Within ML-HSE06 + spin-orbit coupling, a Si0.25Ge0.6875Sn0.0625/AlGaAs (Al fraction 0.8125) heterostructure, pseudomorphic on GaAs(001) (remark: this method failed a lab check) is found to have a hole barrier from the first layer into the second of 1.00 eV.
an In0.1875Ga0.8125As0.1875P0.8125/ZnCdSe (Zn fraction 0.9375) heterostructure, pseudomorphic on In0.375Ga0.625P(001) was studied in ML-HSE06 + spin-orbit coupling (remark: this method failed a lab check), where its hole barrier from the first layer into the second equals 0.48 eV.
Within ML-HSE06 + spin-orbit coupling, In0.375Ga0.625As0.75P0.25/Al0.4375Ga0.5625As on AlAs(110) (remark: this method failed a lab check) is found to have a hole barrier from the first layer into the second of 0.28 eV.
an In0.6875Al0.3125As0.3125P0.6875/InAlP (In fraction 0.3125) heterostructure, pseudomorphic on GaP(001) was studied in ML-HSE06 + spin-orbit coupling (remark: this method failed a lab check), where its hole barrier from the first layer into the second equals 0.58 eV.